- triclinic Zn3Mn5O8 (P1, No. 1): ML-r²SCAN and HSE06 high-frequency dielectric constant 4.05
- tetragonal Sc2MoO6 (P42/mnm, No. 136): ML-DFT-r2SCAN G 92 GPa